Please note that all values here are machine-learned estimates of the indicated method's results, not actual calculations or measurements. Some random noise has been added.

Turning to a H–Ag defect pair (H_i–Ag_i) in zinc-blende ZnS, the ML-predicted HSE06 pair binding energy for neutral pair from neutral constituents (positive means attraction) amounts to about 0.9 eV.
[ML-predicted HSE06] The binding energy (positive if bound) for neutral pair from neutral constituents for interstitial Ni next to interstitial vanadium in Cu2O (Pn-3m) is about 0.79 eV.
When Be on Si's site next to interstitial O in 3C-SiC (F-43m) is treated with ML-predicted HSE06, the binding energy (positive if they attract) (between neutral defects) is about 1.86 eV.
We consider a defect pair of Ga-site Co and O-site S (Co_Ga–S_O) in beta-Ga2O3, for which the ML-predicted HSE06 binding energy for neutral defects (> 0 is attractive) is 1.41 eV.
For Cl on S's site next to interstitial Li in zinc-blende ZnS (F-43m), we find the ML-predicted HSE06 binding energy Eb (neutral pair from neutral constituents, positive means attraction) to be 0.8 eV.
The pairing energy (energy cost of separating the pair) for neutral pair from neutral constituents obtained with ML-predicted HSE06 for substitutional Re on the Ga site adjacent to the Zr interstitial in GaSb-I is 1.86 eV.
In this work, the Eb for neutral pair from neutral constituents (isolated defects minus complex) for a hafnium vacancy next to a hydrogen substitutional on oxygen in zircon-type hafnium(IV) silicate at the ML-predicted HSE06 level is 4.67 eV.
Going by ML-predicted HSE06, the association energy for neutral defects (positive = bound) for Y on Ti's site next to interstitial H in anatase TiO2 (I41/amd) should be 3.1 eV.
When a substitutional Ni impurity at the Sn site neighboring a substitutional S impurity at the O site in rutile SnO2 is treated with ML-predicted HSE06, the binding energy of the complex (positive means attraction) for neutral defects is 1.3 eV.
At the ML-predicted HSE06 level, the pair binding energy (neutral pair from neutral constituents, energy cost of separating the pair) for a Cl-for-O substitution neighboring a Cl-for-O substitution in C-type scandium oxide is -0.3 eV.
